Surrogate-model predictions

Within surrogate r2SCAN+rVV10, P6/mmm LaGa$_2$(0001) with an Im$\bar{3}$m K(111) overlayer is found to have a work of separation W$_{sep}$ of 1.3 J/m².